A fitted model's guesses for materials that may not exist (not calculations)

When lutetium phosphate (100) [I4$_{1}$/amd]/magnesium cyanamide (01$\bar{1}$2) [R$\bar{3}$m] is calculated with ML-r²SCAN+rVV10 (remark: this method failed a lab check), the work of interfacial separation is 0.99 J m-2.

We ran ML-r²SCAN+rVV10 on calcium carbonate (10$\bar{1}$4) [R$\bar{3}$c]/AlGaN$_{2}$(010) [Pmc2$_{1}$] [wurtzite (10-10)] (remark: this method failed a lab check) and found that its work of interfacial separation is 1.11 J m-2.

When lithium fluoride (100) [Fm$\bar{3}$m]/zirconia(100) [Pca2$_{1}$] is calculated with ML-r²SCAN+rVV10 (remark: this method failed a lab check), the work of interfacial separation is 0.88 J m-2.

We ran ML-r²SCAN+rVV10 on Fm-3m LiF(100) on I-42d AgInSe2(101), fit 2 (remark: this method failed a lab check) and found that its work of interfacial separation is 0.18 J m-2.

When niobium diantimonide (10$\bar{1}$) [C2/m]/molybdenum disulfide (0001) [R3m] is calculated with ML-r²SCAN+rVV10 (remark: this method failed a lab check), the work of interfacial separation is 0.28 J m-2.

When zinc sulfide (110) [F$\bar{4}$3m]/yttrium scandate (100) [Pnma], lattice match 2 is calculated with ML-r²SCAN+rVV10 (remark: this method failed a lab check), the work of interfacial separation is 1.24 J m-2.

When I4/mmm Ba2ZnN2(110) on Fm-3m Au(111), fit 2 is calculated with ML-r²SCAN+rVV10 (remark: this method failed a lab check), the work of interfacial separation is 1.33 J m-2.

We ran ML-r²SCAN+rVV10 on P4/nmm ZrS(001) on R-3c MgCO3(10-14) (remark: this method failed a lab check) and found that its work of interfacial separation is 0.37 J m-2.

When platinum(100) [Fm$\bar{3}$m]/copper indium sulfide (110) [I$\bar{4}$2d] is calculated with ML-r²SCAN+rVV10 (remark: this method failed a lab check), the work of interfacial separation is 2.29 J m-2.

We ran ML-r²SCAN+rVV10 on zirconia(111) [Fm$\bar{3}$m]/BaCu$_{2}$S$_{2}$(100) [Pnma] (remark: this method failed a lab check) and found that its work of interfacial separation is 0.87 J m-2.

We ran ML-r²SCAN+rVV10 on rhenium(10$\bar{1}$0) [P6$_{3}$/mmc]/CoPt(001) [P4/mmm] (remark: this method failed a lab check) and found that its work of interfacial separation is 5.39 J m-2.

We ran ML-r²SCAN+rVV10 on cadmium telluride (110) [F$\bar{4}$3m]/yttrium fluoride (010) [Pnma] (remark: this method failed a lab check) and found that its work of interfacial separation is 0.26 J m-2.

We ran ML-r²SCAN+rVV10 on hafnium oxide (010) [Pbca]/barium zirconate (100) [Pm$\bar{3}$m] (remark: this method failed a lab check) and found that its work of interfacial separation is 2.36 J m-2.

We ran ML-r²SCAN+rVV10 on thorium monophosphide (100) [Fm$\bar{3}$m]/AlGaN$_{2}$(100) [Pmc2$_{1}$] [wurtzite (11-20)] (remark: this method failed a lab check) and found that its work of interfacial separation is 1.69 J m-2.

We ran ML-r²SCAN+rVV10 on Fd-3m Si(110) on Cmcm CaSO4(010) (remark: this method failed a lab check) and found that its work of interfacial separation is 0.40 J m-2.

We ran ML-r²SCAN+rVV10 on NdMg$_{2}$(111) [Fd$\bar{3}$m]/silicon carbide (110) [F$\bar{4}$3m] (remark: this method failed a lab check) and found that its work of interfacial separation is 2.93 J m-2.